| compound | symmetry | functional | index of refraction |
|---|---|---|---|
| Ca₃CuON₂ | P1, no. 1 | ML-HSE | 2.38 |